BaSnS2 [R-3m]; ML-r2SCAN+rVV10; E_f: -1.39 eV atom⁻¹